Machine-learning estimates, not calculations

## trigonal Co₂AlSi₂(0001) deposited on cubic BAs(110)
surrogate r²SCAN+rVV10 results
remark: this method failed a lab check: work of separation
work of interfacial separation: 1.64 J/m2

## body-centered cubic W(110) deposited on tetragonal CoPt(101)
surrogate r²SCAN+rVV10 results
work of interfacial separation: 5.06 J/m2

## 3C-Ag(110) deposited on β-ThCl₄(100)
surrogate r²SCAN+rVV10 results
remark: this method failed a lab check: work of separation
work of interfacial separation: 0.27 J/m2

## cubic LaSn₃(111) deposited on orthorhombic Ca₃GeO(011)
surrogate r²SCAN+rVV10 results
remark: this method failed a lab check: work of separation
work of interfacial separation: 1.75 J/m2

## hexagonal AlN(112̄0) deposited on orthorhombic LaGaO₃(110)
surrogate r²SCAN+rVV10 results
work of interfacial separation: 2.28 J/m2

## orthorhombic GeS(001) deposited on cubic KBr(100)
surrogate r²SCAN+rVV10 results
work of interfacial separation: 0.19 J/m2

## tetragonal Zr₂Ni(211) deposited on bct In(101)
surrogate r²SCAN+rVV10 results
work of interfacial separation: 2.61 J/m2

## Pmn21 WTe2(001) on P21/m TaSe3(10-1)
surrogate r²SCAN+rVV10 results
work of interfacial separation: 0.26 J/m2

## A15 W(110) deposited on cubic Sc₃InN(110)
surrogate r²SCAN+rVV10 results
work of interfacial separation: 3.45 J/m2

## cubic TbHg(100) deposited on hexagonal NiAs(101̄0)
surrogate r²SCAN+rVV10 results
work of interfacial separation: 3.16 J/m2

## trigonal Ag₂BaS₂(0001) deposited on hexagonal SrCuAs(112̄0)
surrogate r²SCAN+rVV10 results
work of interfacial separation: 1.26 J/m2

## hexagonal WC(112̄0) deposited on tetragonal TaP(101)
surrogate r²SCAN+rVV10 results
work of interfacial separation: 3.81 J/m2

## Bi(0001)/SiO₂(001) (α-cristobalite structure)
surrogate r²SCAN+rVV10 results
remark: this method failed a lab check: a work of adhesion's change between two substrates
work of separation (WoS): 0.6 J/m2

## Cmcm NiB(111) on Pm-3m HfRu(111)
surrogate r²SCAN+rVV10 results
work of interfacial separation: 4.3 J/m2

## hexagonal Nb₃Te₄(101̄0) deposited on HfO₂(010) (Pbca)
surrogate r²SCAN+rVV10 results
remark: this method failed a lab check: work of separation
work of interfacial separation: 1.28 J/m2

## I4/mmm Pt2Si(101) on I4/mmm La2BiO2(101)
surrogate r²SCAN+rVV10 results
work of interfacial separation: 1.54 J/m2

## rhombohedral AgScO₂(0001) deposited on hexagonal InGaO₃(0001)
surrogate r²SCAN+rVV10 results
work of interfacial separation: 2.34 J/m2

## I41/a SrMoO4(101) on I41/a SrWO4(112)
surrogate r²SCAN+rVV10 results
work of interfacial separation: 0.67 J/m2

## L12 NbRh₃(111) deposited on trigonal GeO₂(101̄0)
surrogate r²SCAN+rVV10 results
remark: this method failed a lab check: work of separation
work of interfacial separation: 3.36 J/m2

## Pnma HfSi(001) on Pnma ThS2(001)
surrogate r²SCAN+rVV10 results
remark: this method failed a lab check: work of separation
work of interfacial separation: 1.33 J/m2

## CaCu5-type YCo₅(101̄0) deposited on γ-Ni(100)
surrogate r²SCAN+rVV10 results
work of interfacial separation: 3.79 J/m2

## cubic GaP(100) deposited on rhombohedral CaCN₂(011̄2)
surrogate r²SCAN+rVV10 results
work of interfacial separation: 0.76 J/m2

## orthorhombic CaTiO₃(010) deposited on tetragonal Cu₂WS₄(001)
surrogate r²SCAN+rVV10 results
work of interfacial separation: 0.49 J/m2

## L12 ThRh₃(111) deposited on rhombohedral CaPdF₆(011̄2)
surrogate r²SCAN+rVV10 results
remark: this method failed a lab check: work of separation
work of interfacial separation: 3.69 J/m2

## B1 NdS(100) deposited on cubic RuSi(100)
surrogate r²SCAN+rVV10 results
remark: this method failed a lab check: work of separation
work of interfacial separation: 2.17 J/m2

## tetragonal InGaSb₂(001) [zincblende (100)] deposited on rhombohedral AgInO₂(011̄2)
surrogate r²SCAN+rVV10 results
work of interfacial separation: 0.98 J/m2

## Pa-3 MgSe2(100) on Pnnm CaCl2(010)
surrogate r²SCAN+rVV10 results
work of interfacial separation: 0.39 J/m2

## cubic TaIr₃(100) deposited on tetragonal Bi₂O₂Se(103)
surrogate r²SCAN+rVV10 results
remark: this method failed a lab check: work of separation
work of interfacial separation: 2.86 J/m2

## Pca21 ZrO2(100) on Fm-3m LaN(100)
surrogate r²SCAN+rVV10 results
work of interfacial separation: 1.94 J/m2

## orthorhombic BaMgF₄(010) deposited on tetragonal PbTiO₃(100)
surrogate r²SCAN+rVV10 results
work of interfacial separation: 1.13 J/m2

## oP₁₀-CrB₄(101) deposited on cubic YZn(100)
surrogate r²SCAN+rVV10 results
work of interfacial separation: 3.08 J/m2

## orthorhombic Pd₃B(110) deposited on orthorhombic Ni₂Si(100)
surrogate r²SCAN+rVV10 results
work of interfacial separation: 3.55 J/m2